Estimated by a model fitted to DFT

Crystal & Theory & Interfacial work of separation [J/m2] \\
\hline
IrO$_2$ (101) (P4$_2$/mnm) with a Fe (100) (Im$\bar{3}$m) overlayer & estimated r2SCAN+rVV10 & 3.96 \\